Estimates for ideal, clean interfaces

* Pm-3m Ba3SnO(100) on P4/nmm TmOI(001): estimated r2SCAN+rVV10 (remark: this method failed a lab check: work of separation) interfacial work of separation 0.91 J/m²
* normal spinel MgIn2S4(100) grown on cubic C(100): estimated r2SCAN+rVV10 interfacial work of separation 3.11 J/m²
* Im-3m Mo(111) on I4/mmm Bi2O2Se(103): estimated r2SCAN+rVV10 (remark: this method failed a lab check: work of separation) interfacial work of separation 2.28 J/m²
* tetragonal HfH2(112) grown on hexagonal close-packed Lu(10-10): estimated r2SCAN+rVV10 interfacial work of separation 2.66 J/m²
* P63/mmc PtSn(10-11) on Immm V3B4(001): estimated r2SCAN+rVV10 interfacial work of separation 3.87 J/m²
* I4/mcm Pt3Ge(112) on Pm-3m VIr3(110): estimated r2SCAN+rVV10 interfacial work of separation 4.44 J/m²
* Sn(100) deposited on Zr-terminated SrZrO3(101) (orthorhombic perovskite structure): estimated r2SCAN+rVV10 (remark: this method failed a lab check: a work of adhesion's change between two substrates) interfacial work of separation 0.67 J/m²
* body-centered cubic Mo(110) grown on cubic FeRh(111): estimated r2SCAN+rVV10 interfacial work of separation 4.58 J/m²
* hexagonal CdS(10-10) grown on cubic AgBr(100): estimated r2SCAN+rVV10 interfacial work of separation 0.57 J/m²
* hexagonal Tm(10-10) grown on orthorhombic Zr2Se(100): estimated r2SCAN+rVV10 interfacial work of separation 2.23 J/m²
* Nb(110) on Al-ended Ti3AlC2(0001) (312 MAX structure): estimated r2SCAN+rVV10 (remark: this method has passed no lab check, and failed one on pairs that react) interfacial work of separation 3.93 J/m²
* monoclinic MoTe2(001) grown on orthorhombic In4Se3(010): estimated r2SCAN+rVV10 (remark: this method failed a lab check: work of separation) interfacial work of separation 0.17 J/m²
* hexagonal LaGa2(10-11) grown on hexagonal PbI2(0001) [4H polytype]: estimated r2SCAN+rVV10 (remark: this method failed a lab check: work of separation) interfacial work of separation 0.36 J/m²
* Al(001) on TaB(101) (CrB structure): estimated r2SCAN+rVV10 (remark: this method has passed no lab check, and failed one on pairs that react) interfacial work of separation 3.11 J/m²
* Pb(001) deposited on W5Si3(101) (W5Si3 structure): estimated r2SCAN+rVV10 (remark: this method has passed no lab check, and failed one on pairs that react) interfacial work of separation 1.9 J/m²
* cubic LaH2(111) grown on cubic FeCo(110): estimated r2SCAN+rVV10 interfacial work of separation 2.33 J/m²
* P4/mbm YB4(001) on Pm-3m YZn(100): estimated r2SCAN+rVV10 interfacial work of separation 5.69 J/m²
* hexagonal Nb2AlC(0001) grown on tetragonal Ti2N(210): estimated r2SCAN+rVV10 interfacial work of separation 4.63 J/m²
* high-temperature BaSiO3(001) grown on orthorhombic PtF4(010): estimated r2SCAN+rVV10 interfacial work of separation 0.67 J/m²
* Pnma Co2Si(100) on Im-3m Fe(110): estimated r2SCAN+rVV10 interfacial work of separation 4.47 J/m²
* orthorhombic Pd2B(101) grown on tetragonal ZrH2(112): estimated r2SCAN+rVV10 interfacial work of separation 3.15 J/m²
* cubic BaSnO3(110) grown on trigonal BaMg2Bi2(0001): estimated r2SCAN+rVV10 interfacial work of separation 1.24 J/m²
* orthorhombic CuTe(001) grown on rhombohedral CdCl2(0001): estimated r2SCAN+rVV10 (remark: this method failed a lab check: work of separation) interfacial work of separation 0.22 J/m²
* Al(001) deposited on WO2(100) (tugarinovite structure): estimated r2SCAN+rVV10 (remark: this method has passed no lab check, and failed one on pairs that react) interfacial work of separation 2.08 J/m²